Machine-learning estimates, not calculations

ML-HSE06 gives a Ta_Ga substitution paired with an extra, interstitial C atom in zinc-blende GaSb a binding energy for all-neutral constituents of 0.48 eV.
ML-HSE06 gives a nearest-neighbor pair of Zn on the Si site and Y in place of one Si atom in α-quartz SiO2 (remark: shallow levels aren't counted) a +1/0 thermodynamic level (from VBM) of 1.11 eV.